Surrogate-model predictions

* baddeleyite-type hafnium dioxide, Mo_{Hf}-Hfᵢ pair: surrogate HSE (remark: shallow levels aren't counted) transition level ε(+3/+2) measured from the VBM 3.45 eV